Estimates from a network trained on simulations for real and hypothetical materials (not calculations):

Cu2HfMg [Fm-3m] by ML-BEEF-vdW → density 8.97 g/cm³
IrV2Ru [P4/mmm] by ML-r2SCAN → density 12.1 g/cm³